ML-r2SCAN meta-GGA gives ZrV on HfO2 (remark: a learned potential made the glass) a unrelaxed work of separation of 3.72 J/m².

ML-r2SCAN+rVV10 gives Zn2InAsTe2 (Imm2) an electron effective mass of 0.087 m_e.

ML-DD-RSH-CAM predicts that a P vacancy defect in CsSi3BP4 (C2/m) (remark: further charges may be stable) has a transition level above valence band (+1/0) of 1.07 eV.

ML-r2SCAN meta-GGA gives La4Sb3PdRu2Pt5 (Fdd2) an estimated band gap of 0.00 eV.

ML-HSE06, on the structure from r2SCAN+U gives magnesium iron oxide (Mg2FeO4) (P4122) an electronic permittivity of 4.38.

ML-r2SCAN+rVV10 predicts that non-crystalline In–Sn–Te–Se (11 at.% In, 4 at.% Sn, 49 at.% Te and 36 at.% Se) (remark: a learned potential made the glass) has a density of 5.47 g/cm³.

ML-r2SCAN meta-GGA gives Cu at infinite dilution in Ir (Fm-3m) a heat of solution from its element of 0.48 eV.

ML-r2SCAN meta-GGA gives the (210) surface of MgTe (Fm-3m) a surface energy of 0.38 J/m2.